Estimates from a network trained on simulations for known or invented materials (not calculations):

We ran ML-r2SCAN with HSE06 band edges on the Y₃Au₂/AlN(0001) contact (remark: this method failed a lab check) and found that its Schottky barrier Φ_n is 2.56 eV. When YRh5 on GaN(10-10) is calculated with ML-r2SCAN with HSE06 band edges (remark: this method failed a lab check), the Schottky barrier Φ_n is 1.20 eV. We ran ML-r2SCAN with HSE06 band edges on the AuCu/ZnO(101̄0) contact (remark: this method failed a lab check) and found that its Schottky barrier Φ_n is 0.38 eV. When Pt on N-terminated diamond(111) is calculated with ML-r2SCAN with HSE06 band edges (remark: this method failed a lab check), the Schottky barrier Φ_n is 1.60 eV. When TiB2 on Ge(110) is calculated with ML-r2SCAN with HSE06 band edges (remark: this method failed a lab check), the Schottky barrier Φ_n is 0.48 eV. We ran ML-r2SCAN with HSE06 band edges on the TiNi₂Ga/F-terminated diamond(001) contact (remark: this method failed a lab check) and found that its Schottky barrier Φ_n is 0.83 eV. When the CrP₂/β-Ga₂O₃(100) contact is calculated with ML-r2SCAN with HSE06 band edges (remark: this method failed a lab check), the Schottky barrier Φ_n is 1.06 eV. When NbMnGe on ZnS(001) is calculated with ML-r2SCAN with HSE06 band edges (remark: this method failed a lab check), the Schottky barrier Φ_n is 1.23 eV. We ran ML-r2SCAN with HSE06 band edges on the YSe/In₂AsP(110) contact (remark: this method failed a lab check) and found that its Schottky barrier Φ_n is -0.09 eV. When Hf2Ga3 on AlSb(001) is calculated with ML-r2SCAN with HSE06 band edges (remark: this method failed a lab check), the Schottky barrier Φ_n is 0.97 eV. When the Rh₂P/β-Ga₂O₃(2̄01) contact is calculated with ML-r2SCAN with HSE06 band edges (remark: this method failed a lab check), the Schottky barrier Φ_n is 0.79 eV. When the HfNi₂Si₂/InAs(110) contact is calculated with ML-r2SCAN with HSE06 band edges (remark: this method failed a lab check), the Schottky barrier Φ_n is -0.47 eV. We ran ML-r2SCAN with HSE06 band edges on the MoIr₃/GaSb(110) contact (remark: this method failed a lab check) and found that its Schottky barrier Φ_n is 0.28 eV. When Cr3Si on 4H-SiC(0001) is calculated with ML-r2SCAN with HSE06 band edges (remark: this method failed a lab check), the Schottky barrier Φ_n is 1.23 eV. We ran ML-r2SCAN with HSE06 band edges on the LaH₂/Ge(111) contact (remark: this method failed a lab check) and found that its Schottky barrier Φ_n is 0.40 eV. When the MoPt₂Si₃/H-terminated diamond(111) contact is calculated with ML-r2SCAN with HSE06 band edges (remark: this method failed a lab check), the Schottky barrier Φ_n is 4.75 eV. We ran ML-r2SCAN with HSE06 band edges on the MgAu/α-Ga₂O₃(0001) contact (remark: this method failed a lab check) and found that its Schottky barrier Φ_n is 0.23 eV. We ran ML-r2SCAN with HSE06 band edges on the ErS/α-Ga₂O₃(0001) contact (remark: this method failed a lab check; 4f levels left out) and found that its Schottky barrier Φ_n is 0.11 eV. When the TiNi/AlGaSb₂(001) contact is calculated with ML-r2SCAN with HSE06 band edges (remark: this method failed a lab check), the Schottky barrier Φ_n is 0.41 eV. We ran ML-r2SCAN with HSE06 band edges on the RuZn₃/AlN(101̄0) contact (remark: this method failed a lab check) and found that its Schottky barrier Φ_n is 3.00 eV. When the NbH₂/ZnO(0001) contact is calculated with ML-r2SCAN with HSE06 band edges (remark: this method failed a lab check), the Schottky barrier Φ_n is -0.15 eV. When the Ni₂In₃/ZnO(101̄0) contact is calculated with ML-r2SCAN with HSE06 band edges (remark: this method failed a lab check), the Schottky barrier Φ_n is 0.07 eV. When the Pd₂As/Si(110) contact, with Zn segregated at the interface is calculated with ML-r2SCAN with HSE06 band edges (remark: this method failed a lab check), the Schottky barrier Φ_n is 0.63 eV. When the LaZn₄/4H-SiC(0001̄) contact is calculated with ML-r2SCAN with HSE06 band edges (remark: this method failed a lab check), the Schottky barrier Φ_n is 2.26 eV.